Output of a DFT surrogate.

Mg2Rb3K3Sb3F19 in Cmcm by ML-r2SCAN+SOC -> spin splitting of the conduction band 0 meV
SrCa2LaRu intermetallic in P4/mmm by ML-r²SCAN -> bulk modulus of elasticity 30 GPa